These calculated values have been blurred a little, so none is exact

{"formula": "zinc-blende AlAs", "sg": "F-43m", "case": "Te replacing an As atom beside a Te atom occupying an As site", "xc": "approximate HSE06", "remark": "the host may rearrange around Te_As–Te_As(0)", "energy gain upon Te_As(+1) + Te_As(+1) + 2 e⁻ → Te_As–Te_As(0) [eV]": 0.13}